These calculated values have been blurred a little, so none is exact

InGaZnO4 (P2/m), interstitial P atoms in charge state +5, ordered crystalline
functional: approximate r2SCAN
remark: In r2SCAN a form with the displaced host atom further from the guest, or the host further rearranged, lies up to 0.3 eV below the lowest compact form
long-range migration barrier (along [0 1 0]): 2.42 eV

La2O3 (P-3m1), Ca migration by the interstitial mechanism, hexagonal, charge +2
functional: approximate r2SCAN
long-range migration barrier (within the (0 0 1) plane): 2.02 eV

BeO, vacancy-mediated Ti_Be (V_Be partner) in the 0 charge state, wurtzite
functional: approximate r2SCAN
migration barrier (within the (0 0 1) plane): 2.41 eV

zinc-blende BAs, interstitial P carrying total charge +1
functional: approximate r2SCAN
migration barrier (in all three dimensions): 1.35 eV